Output of a DFT surrogate for materials that may not exist

ML-r2SCAN+rVV10 gives a-Al0.58Ti0.29Si0.13O1.71 (remark: a learned potential made the glass) a density of 3.28 g/cm³. ML-r2SCAN meta-GGA predicts that amorphous W69Zr20N11 (remark: a learned potential made the glass) has a density of 14.77 g/cm³. ML-r2SCAN+rVV10 predicts that a-La0.78Si0.12Zr0.1OxNy (N/(N+O) = 0.44) (remark: a learned potential made the glass) has a density of 5.91 g/cm³. ML-r2SCAN+rVV10 predicts that a-W0.63Zn0.37O2.26 (remark: a learned potential made the glass) has a density of 5.76 g/cm³. ML-r2SCAN+rVV10 gives a-Al0.53Hf0.47OxNy (N/(N+O) = 0.23) (remark: a learned potential made the glass) a density of 6.77 g/cm³. ML-r2SCAN+rVV10 gives a-Si0.53Ca0.31B0.16O1.61 (remark: a learned potential made the glass) a density of 2.56 g/cm³. ML-r2SCAN+rVV10 predicts that amorphous Hf51Al49 oxide (remark: a learned potential made the glass) has a density of 6.96 g/cm³. ML-r2SCAN+rVV10 gives a-S42Sn48Te10 (remark: a learned potential made the glass) a density of 4.80 g/cm³.